Ta2Pb3As in No. 51
functional: ML-r2SCAN
bulk elastic modulus: 53 GPa